Surrogate-model predictions

surrogate r2SCAN+rVV10 gives a film of tetragonal BaWO4(112) on cubic LaAlO3(100) a work of separation of 1.3 J/m².
surrogate r2SCAN+rVV10 gives a film of hexagonal Zr5Al3C(10-11) on cubic PbSe(100) (remark: this method failed a lab check: work of separation) a work of separation of 2 J/m².
surrogate r2SCAN+rVV10 predicts that a film of CsCl-type NdHg(111) on hexagonal NbSe2(0001) has a work of separation of 1.9 J/m².
surrogate r2SCAN+rVV10 gives a film of cubic ZrRh3(100) on hexagonal SrPd5(0001) a work of separation of 4.4 J/m².
surrogate r2SCAN+rVV10 gives a film of cubic Rb2SnCl6(110) on olivine-type Ca2GeO4(100) a work of separation of 0.5 J/m².
surrogate r2SCAN+rVV10 gives a Pt(111) coating on CuAl2-structured Mo2B(101) (remark: this method has passed no lab check, and failed one on pairs that react) a work of separation of 4.9 J/m².
surrogate r2SCAN+rVV10 predicts that a film of bcc Li(111) on hexagonal LaCu2(0001) has a work of separation of 2 J/m².
surrogate r2SCAN+rVV10 gives a film of orthorhombic CsS(101) on tetragonal ZnF2(100) a work of separation of 0.4 J/m².
surrogate r2SCAN+rVV10 predicts that a film of hexagonal Co(10-11) on hexagonal HfB2(10-11) has a work of separation of 3.9 J/m².
surrogate r2SCAN+rVV10 predicts that a film of cubic GaP(110) on sulvanite-type Cu3VSe4(110) has a work of separation of 0.9 J/m².
surrogate r2SCAN+rVV10 predicts that a film of hexagonal TaS2(0001) on L12 NbIr3(100) has a work of separation of 2.9 J/m².
surrogate r2SCAN+rVV10 predicts that a Rh(001) coating on ZrO2(111) (baddeleyite type) (remark: this method failed a lab check: a work of adhesion's change between two substrates) has a work of separation of 1.6 J/m².